Predictions of a model fitted to DFT (not simulated directly):

According to ML-r²SCAN with hybrid band edges, AlGaAs2 covered by a-Y2Zr2O7 (remark: a learned potential made the glass; this method failed a lab check) has a conduction-band offset ΔEc (Y2Zr2O7 relative to AlGaAs2) of 1.1 eV.

According to ML-HSE06 + spin-orbit coupling, the Ga0.5625In0.4375As–Al0.6875In0.3125As heterointerface, coherently strained to (001)-oriented InP (remark: this method failed a lab check) has an electron barrier from In0.4375Ga0.5625As into In0.3125Al0.6875As of 0.8 eV.

According to ML-r2SCAN meta-GGA, Ti5V11 (Pm) has a heat of formation of 0.1 eV/atom.

At the ML-r2SCAN meta-GGA level, Si4BeNi7 (P-6m2) shows a K0 of 203 GPa.